ML estimates for materials that may not exist:

[ML-r²SCAN with HSE06 band edges] MoSi contact to 3C-SiC (110) (remark: this method failed a lab check): φBn = 0.58 eV
[ML-r²SCAN with HSE06 band edges] Ti2Ga3 on 4H-SiC(000-1) (remark: this method failed a lab check): φBn = 1.18 eV
[ML-r²SCAN with HSE06 band edges] Mg2Cu contact to InAs (001) (remark: this method failed a lab check): φBn = -0.61 eV
[ML-r²SCAN with HSE06 band edges] La3Sn7 contact to AlN (0001) (remark: this method failed a lab check): φBn = 2.31 eV